Approximate values from a learned model for known or invented materials (not calculations):

Formula  Space group  System  Functional  Remark  Result
Ni (111)–monolayer WSi2N4 interface  -  -  ML-r²SCAN+rVV10 with HSE06 band edges  this method failed a lab check  barrier height ΦBn 0.78 eV
bcc Cr  -  dilute limit of As doping  ML-DFT (r2SCAN)  -  enthalpy of solution from the pure element 0.46 eV
Mg3V2O8  Cmce  W_V  an ML model of the study of a defect (r²SCAN, against HSE06's band edges, with one trapped carrier's self-interaction removed)  further charges may be stable  defect formation energy (DFE) with EF at the center of the band gap, under defect-favoring growth conditions -0.18 eV
TlP bilayer  -  -  ML-r²SCAN+rVV10  this method failed a lab check  work of separation 0.361 J/m2